Output of a DFT surrogate (not simulated directly)

Compound; Space group; Case; Functional; Remark; Result
CaVF5; C2/c; -; ML-r²SCAN+U and HSE06; -; low-frequency dielectric constant 6.11
amorphous Si84B16 oxynitride with 85% N; -; -; ML-r²SCAN+rVV10; a learned potential made the glass; ρ 2.88 g/cm^3
amorphous Zn-Al-Ga-O (cation ratio Zn:Al:Ga = 51:25:24); -; -; ML-r²SCAN+rVV10; a learned potential made the glass; formation energy E_f -2.12 eV/atom
Y₄Pd₁₂P; Im3̄m; -; ML-DFT-r2SCAN; -; ħω_p 3.03 eV
Cs₃SrBiSbTe₃; P1̄; -; ML-DFT-r2SCAN; -; shear modulus 5.7 GPa
Ba₂Zr₂InSn₃; P3m1; -; ML-DFT-r2SCAN; -; ħω_p 2.13 eV
amorphous As68Sc32 oxide; -; -; an ML model of a learned potential; -; ρ 3.65 g/cm^3
In0.375Al0.625Sb/In0.125Al0.625Ga0.25As0.375P0.625 on GaAs(001); -; -; ML-HSE06 + spin-orbit coupling; this method failed a lab check; conduction-band edge of In₀.₁₂₅Al₀.₆₂₅Ga₀.₂₅As₀.₃₇₅P₀.₆₂₅ above that of In₀.₃₇₅Al₀.₆₂₅Sb 0.16 eV
KNd(SO4)2·H2O; P21/c; -; ML-r²SCAN+U; -; ΔHf -2.06 eV/atom
amorphous Hf73Al14Mg13 oxide; -; -; ML-r²SCAN+rVV10; a learned potential made the glass; Young's modulus 150 GPa
La₂TiCuP₂O₂; P4̄m2; -; ML-DFT-r2SCAN; -; shear modulus 48.7 GPa
Sc₂In₄B₉; P3; boron vacancy hopping, path: the easiest; ML-r²SCAN on a learned potential's paths; -; E_mig 1.51 eV
rubidium tetraperoxoniobate; I4̄2m; -; ML-DFT-r2SCAN; -; ε∞ (r2SCAN) 2.69
Cs₂NaGaAs₂; Ibam; -; ML-r²SCAN+rVV10; -; isotope-pure κph at T = 300 K, averaged over directions (BTE, r2SCAN) 1.52 W/mK
MgCoAu; Pnma; -; ML-DFT-HSE06; -; estimated energy band gap 0.00 eV
TiSi3Te8; P-3m1; -; ML-DFT-PBEsol; -; ΔHf -0.15 eV/atom